These calculated values have been blurred a little, so none is exact

formula; case; theory; transition level above valence band (0/-1) [eV]
diamond; Al occupying one C site paired with the Sn-on-C substitution at nearest-neighbour distance; approximate HSE06; 3.86